Rough figures, taken from calculations and perturbed at random

{"formula": "alpha-quartz silica", "case": "Ge-F pair (Ge_Si–F_O)", "xc": "approximate HSE", "(−/0) charge transition level above the VBM [eV]": 4.29}
{"formula": "monoclinic ordered Hf0.5Zr0.5O2", "sg": "Pc, No. 7", "case": "Mg-La pair (Mg_Hf–La_Hf), ordered mixed crystal", "xc": "approximate HSE", "remark": "the host may rearrange around La_Hf–Mg_Hf(+2); the host may rearrange around La_Hf(+1); the host may rearrange around Mg_Hf(+1); a lower state of Mg_Hf(+1) may be missing", "binding energy ((La_Hf–Mg_Hf) (q = +2) formed from La_Hf (q = +1) + Mg_Hf (q = +1), positive if bound) [eV]": 1.12}
{"formula": "beta-gallium oxide", "case": "vacancy-Al pair (Vac_Ga–Al_Ga)", "xc": "approximate HSE", "remark": "Al_Ga–v_Ga(+1) can rearrange into a lower defect; Al_Ga–v_Ga can rearrange into a lower defect; v_Ga(+1) can rearrange into a lower defect; the host may rearrange around v_Ga(+1); v_Ga can rearrange into a lower defect", "binding energy ((Al_Ga–Vac_Ga) (q = +1) formed from Al_Ga (q = 0) + Vac_Ga (q = +1), positive if bound) [eV]": -0.97}
{"formula": "4H-silicon carbide", "case": "Mg-F pair (Mg_Si–F_C)", "xc": "approximate HSE", "binding energy ((F_C–Mg_Si) (q = -1) formed from F_C (q = +1) + Mg_Si (q = -2), positive if bound) [eV]": 2.69}
{"formula": "α-alumina", "sg": "R-3c, No. 167", "case": "Zn-Zn pair (Zn_Al–Zn_Al)", "xc": "approximate HSE", "(+/2+) charge transition level above the VBM [eV]": -0.2}
{"formula": "hexagonal beryllium oxide", "sg": "P6_3mc, No. 186", "case": "diffusion of Be-site Mg via Be vacancies, wurtzite, q = -2", "xc": "approximate r²SCAN", "migration energy for two-dimensional diffusion in the (0 0 1) plane [eV]": 1.85}
{"formula": "rutile tin dioxide", "sg": "P4_2/mnm, No. 136", "case": "In-Ga pair (In_Sn–Ga_Sn)", "xc": "approximate HSE", "remark": "the host may rearrange around Ga_Sn–In_Sn(0)", "(−/0) charge transition level above the VBM [eV]": 0.99}
{"formula": "diamond cubic silicon", "case": "P-Au pair (P_Si–Au_Si)", "xc": "approximate HSE", "binding energy ((Au_Si–P_Si) (q = -1) formed from Au_Si (q = -1) + P_Si (q = +1) + e⁻, positive if bound) [eV]": 1.19}